Surrogate-model predictions for possibly hypothetical materials (not calculations):

Within an ML model of a dielectric-dependent hybrid with spin–orbit coupling, the Ba0.5Sr0.5Hf0.25Sn0.75O3/Na0.5K0.5NbO3 heterojunction, strained to BaSnO3 (001) (remark: this method failed a lab check) is found to have a barrier height for electrons going from Ba0.5Sr0.5Hf0.25Sn0.75O3 to K0.5Na0.5NbO3 of -1.38 eV. SrZr0.75Sn0.25O3/La0.5Bi0.5ScO3 on LaInO3(001) was studied in an ML model of a dielectric-dependent hybrid with spin–orbit coupling (remark: this method failed a lab check), where its barrier height for electrons going from SrZr0.75Sn0.25O3 to La0.5Bi0.5ScO3 equals -1.19 eV. Within an ML model of a dielectric-dependent hybrid with spin–orbit coupling, the BaTi0.25Hf0.75O3/Pb0.5Ca0.5SnO3 heterojunction, strained to Ba0.5Pb0.5Hf0.25Sn0.75O3 (001) (remark: this method failed a lab check) is found to have a barrier height for electrons going from BaHf0.75Ti0.25O3 to Ca0.5Pb0.5SnO3 of -0.62 eV. Within an ML model of a dielectric-dependent hybrid with spin–orbit coupling, the Pb0.5Sr0.5TiO3/YLu0.25Ga0.75O3 heterojunction, strained to PbHfO3 (001) (remark: this method failed a lab check) is found to have a barrier height for electrons going from Sr0.5Pb0.5TiO3 to YGa0.75Lu0.25O3 of 2.10 eV. PbSn0.75Ti0.25O3/PbZr0.25Sn0.75O3 on LaInO3(001) was studied in an ML model of a dielectric-dependent hybrid with spin–orbit coupling (remark: this method failed a lab check), where its barrier height for electrons going from PbSn0.75Ti0.25O3 to PbZr0.25Sn0.75O3 equals 0.24 eV. the LaAlO3/BaSnO3 heterojunction, strained to LaGaO3 (001) was studied in an ML model of a dielectric-dependent hybrid with spin–orbit coupling (remark: this method failed a lab check), where its barrier height for electrons going from LaAlO3 to BaSnO3 equals -2.36 eV. the SrTiO3/K0.5Ag0.5Ta0.25Nb0.75O3 heterojunction, strained to LaScO3 (001) was studied in an ML model of a dielectric-dependent hybrid with spin–orbit coupling (remark: this method failed a lab check), where its barrier height for electrons going from SrTiO3 to K0.5Ag0.5Ta0.25Nb0.75O3 equals -0.46 eV. Within an ML model of a dielectric-dependent hybrid with spin–orbit coupling, Ba0.5Sr0.5HfO3/KTaO3 on PrScO3(001) (remark: this method failed a lab check) is found to have a barrier height for electrons going from Ba0.5Sr0.5HfO3 to KTaO3 of -2.01 eV. Within an ML model of a dielectric-dependent hybrid with spin–orbit coupling, the KSb0.75Ta0.25O3/NaSb0.5Ta0.5O3 heterojunction, strained to GdScO3 (001) (remark: this method failed a lab check) is found to have a barrier height for electrons going from KTa0.25Sb0.75O3 to NaTa0.5Sb0.5O3 of 1.88 eV. the β-Ga1.75In0.25O3/β-Al0.25In0.5Ga1.25O3 heterojunction, strained to β-In0.25Ga1.75O3 (010) was studied in an ML model of a dielectric-dependent hybrid with spin–orbit coupling (remark: this method failed a lab check), where its barrier height for electrons going from β-In0.25Ga1.75O3 to β-Al0.25In0.5Ga1.25O3 equals -0.03 eV. the LaGaO3/AgNbO3 heterojunction, strained to KTaO3 (001) was studied in an ML model of a dielectric-dependent hybrid with spin–orbit coupling (remark: this method failed a lab check), where its barrier height for electrons going from LaGaO3 to AgNbO3 equals -2.46 eV. the LaInO3/LaSc0.5Ga0.5O3 heterojunction, strained to SrSnO3 (001) was studied in an ML model of a dielectric-dependent hybrid with spin–orbit coupling (remark: this method failed a lab check), where its barrier height for electrons going from LaInO3 to LaGa0.5Sc0.5O3 equals 1.37 eV. Within an ML model of a dielectric-dependent hybrid with spin–orbit coupling, the β-Al0.75In0.5Ga0.75O3/β-Ga0.5Al1.5O3 heterojunction, strained to β-Al0.75Ga1.25O3 (001) (remark: this method failed a lab check) is found to have a barrier height for electrons going from β-Al0.75In0.5Ga0.75O3 to β-Al1.5Ga0.5O3 of 1.37 eV. the Sr0.5Ba0.5TiO3/BiIn0.25Ga0.75O3 heterojunction, strained to KTaO3 (001) was studied in an ML model of a dielectric-dependent hybrid with spin–orbit coupling (remark: this method failed a lab check), where its barrier height for electrons going from Ba0.5Sr0.5TiO3 to BiGa0.75In0.25O3 equals 0.69 eV. Within an ML model of a dielectric-dependent hybrid with spin–orbit coupling, the β-Al0.25In0.5Ga1.25O3/β-In0.5Al1.5O3 heterojunction, strained to β-Ga2O3 (001) (remark: this method failed a lab check) is found to have a barrier height for electrons going from β-Al0.25In0.5Ga1.25O3 to β-Al1.5In0.5O3 of 0.99 eV. the β-AlGaO3/β-Ga2O3 heterojunction, strained to β-In2O3 (010) was studied in an ML model of a dielectric-dependent hybrid with spin–orbit coupling (remark: this method failed a lab check), where its barrier height for electrons going from β-AlGaO3 to β-Ga2O3 equals -0.93 eV. the β-Ga1.25Al0.75O3/β-In0.5Al1.5O3 heterojunction, strained to β-Al1.5In0.5O3 (001) was studied in an ML model of a dielectric-dependent hybrid with spin–orbit coupling (remark: this method failed a lab check), where its barrier height for electrons going from β-Al0.75Ga1.25O3 to β-Al1.5In0.5O3 equals 0.18 eV. the β-Ga1.75In0.25O3/β-Ga1.25Al0.75O3 heterojunction, strained to β-Al0.5In0.25Ga1.25O3 (010) was studied in an ML model of a dielectric-dependent hybrid with spin–orbit coupling (remark: this method failed a lab check), where its barrier height for electrons going from β-In0.25Ga1.75O3 to β-Al0.75Ga1.25O3 equals 0.97 eV. Ca0.5Pb0.5Hf0.5Ti0.5O3/PbTiO3 on SrTiO3(001) was studied in an ML model of a dielectric-dependent hybrid with spin–orbit coupling (remark: this method failed a lab check), where its barrier height for electrons going from Ca0.5Pb0.5Hf0.5Ti0.5O3 to PbTiO3 equals -0.92 eV. the CaSn0.75Hf0.25O3/NaNbO3 heterojunction, strained to NdGaO3 (001) was studied in an ML model of a dielectric-dependent hybrid with spin–orbit coupling (remark: this method failed a lab check), where its barrier height for electrons going from CaHf0.25Sn0.75O3 to NaNbO3 equals -1.96 eV. the SrTi0.5Zr0.5O3/PbSnO3 heterojunction, strained to SrTiO3 (001) was studied in an ML model of a dielectric-dependent hybrid with spin–orbit coupling (remark: this method failed a lab check), where its barrier height for electrons going from SrZr0.5Ti0.5O3 to PbSnO3 equals -0.70 eV. PbTiO3/Ba0.5Sr0.5TiO3 on SrTiO3(001) was studied in an ML model of a dielectric-dependent hybrid with spin–orbit coupling (remark: this method failed a lab check), where its barrier height for electrons going from PbTiO3 to Ba0.5Sr0.5TiO3 equals 0.02 eV. Within an ML model of a dielectric-dependent hybrid with spin–orbit coupling, SrSnO3/La0.5Bi0.5ScO3 on BaZr0.75Hf0.25O3(001) (remark: this method failed a lab check) is found to have a barrier height for electrons going from SrSnO3 to La0.5Bi0.5ScO3 of 1.16 eV. KTaO3/NaTaO3 on LaAl0.75In0.25O3(001) was studied in an ML model of a dielectric-dependent hybrid with spin–orbit coupling (remark: this method failed a lab check), where its barrier height for electrons going from KTaO3 to NaTaO3 equals 0.46 eV. the CaSnO3/Sr0.5Pb0.5Hf0.5Ge0.5O3 heterojunction, strained to SrTiO3 (001) was studied in an ML model of a dielectric-dependent hybrid with spin–orbit coupling (remark: this method failed a lab check), where its barrier height for electrons going from CaSnO3 to Sr0.5Pb0.5Hf0.5Ge0.5O3 equals 0.60 eV. Within an ML model of a dielectric-dependent hybrid with spin–orbit coupling, PbSnO3/Ba0.5Pb0.5Sn0.25Ti0.75O3 on NaTaO3(001) (remark: this method failed a lab check) is found to have a barrier height for electrons going from PbSnO3 to Ba0.5Pb0.5Sn0.25Ti0.75O3 of -0.32 eV. the BaTiO3/Pb0.5Ba0.5HfO3 heterojunction, strained to LaAl0.5Ga0.5O3 (001) was studied in an ML model of a dielectric-dependent hybrid with spin–orbit coupling (remark: this method failed a lab check), where its barrier height for electrons going from BaTiO3 to Ba0.5Pb0.5HfO3 equals 0.87 eV. Within an ML model of a dielectric-dependent hybrid with spin–orbit coupling, the β-Al0.75In0.5Ga0.75O3/β-AlGaO3 heterojunction, strained to β-Al1.25In0.25Ga0.5O3 (−201) (remark: this method failed a lab check) is found to have a barrier height for electrons going from β-Al0.75In0.5Ga0.75O3 to β-AlGaO3 of 0.71 eV. Within an ML model of a dielectric-dependent hybrid with spin–orbit coupling, the NaTaO3/CaTiO3 heterojunction, strained to SrTiO3 (001) (remark: this method failed a lab check) is found to have a barrier height for electrons going from NaTaO3 to CaTiO3 of -0.22 eV. CaZr0.5Ge0.5O3/LaAlO3 on SrTiO3(001) was studied in an ML model of a dielectric-dependent hybrid with spin–orbit coupling (remark: this method failed a lab check), where its barrier height for electrons going from CaZr0.5Ge0.5O3 to LaAlO3 equals -0.78 eV. Within an ML model of a dielectric-dependent hybrid with spin–orbit coupling, La0.5Bi0.5Lu0.5Y0.5O3/BaZrO3 on SrTiO3(001) (remark: this method failed a lab check) is found to have a barrier height for electrons going from La0.5Bi0.5Lu0.5Y0.5O3 to BaZrO3 of -0.11 eV. the AgNbO3/CaGe0.5Zr0.5O3 heterojunction, strained to K0.5Na0.5TaO3 (001) was studied in an ML model of a dielectric-dependent hybrid with spin–orbit coupling (remark: this method failed a lab check), where its barrier height for electrons going from AgNbO3 to CaZr0.5Ge0.5O3 equals 2.94 eV.